| Crystal | Space group | Case | Theory | Work function φ [eV] |
|---|---|---|---|---|
| Zr₆ZnIn intermetallic | P4/mmm | (1 1 8) slab | ML-r2SCAN meta-GGA | 3.77 |
| Cr₆BC₃(1 0 -1) surface | P2₁/m | - | ML-r2SCAN meta-GGA | 4.33 |
| tantalum cobalt silicide Ta₆Co₆Si | Cm | (0 0 1) slab | ML-r2SCAN meta-GGA | 4.34 |
| Hf₄B₃C₂(0 1 0) surface | Cmcm | - | ML-r2SCAN+rVV10 | 3.89 |
| FeNa4 | P4/mmm | (101) surface | ML-r2SCAN meta-GGA | 2.67 |
| zinc silicide Zn₂Si | Pnma | (1 0 0) slab | ML-r2SCAN meta-GGA | 4.37 |
| iron trigallide(1 1 1) surface | I4/mmm | - | ML-r2SCAN meta-GGA | 4.33 |
| La₃Zn₂Al₃ intermetallic | Cmcm | (0 2 3) slab | ML-r2SCAN meta-GGA | 3.12 |
| Ir₂Cu₂Zn₃ intermetallic | Fm-3m | (2 1 1) slab | ML-r2SCAN meta-GGA | 4.62 |
| PrAg₂V₂ intermetallic | I4/mmm | (1 1 0) slab | ML-r2SCAN meta-GGA | 3.72 |
| Y₃Ni₂Zn₉ intermetallic | Immm | (1 0 0) slab | ML-r2SCAN meta-GGA | 3.93 |
| bismuth iridium oxide BiIr₂O₇ | P4₁22 | (2 1 0) slab | ML-r2SCAN meta-GGA | 6.05 |
| Co₅Sc₆ intermetallic | Immm | (0 0 1) slab | ML-r2SCAN meta-GGA | 3.27 |
| Ca₃Pt₈Hg intermetallic | R3m | (0001) slab | ML-r2SCAN meta-GGA | 3.73 |
| Ta2Cu5Te10 | Pm-3 | (221) surface | ML-r2SCAN+rVV10 | 5.04 |
| titanium indium arsenide Ti₂InAs | Pmm2 | (1 0 3) slab | ML-r2SCAN+rVV10 | 4.19 |